Estimates for ideal, clean interfaces

formula & method & remark & W_sep [J m-2] \\
\hline
barium(110)/zinc tungstate (010) stack & ML-predicted r²SCAN+rVV10 & this method failed a lab check: a work of adhesion's change between two substrates & 1.5 \\
TiAl(101) on Ni2Si(101) (Co2Si structure) & ML-predicted r²SCAN+rVV10 & this method has passed no lab check, and failed one on pairs that react & 3.8 \\
antimony trisulfide (100)/zirconium triselenide (001) junction & ML-predicted r²SCAN+rVV10 & - & 0.2 \\
tin(101)/Pd3S(001) junction & ML-predicted r²SCAN+rVV10 & - & 2.7 \\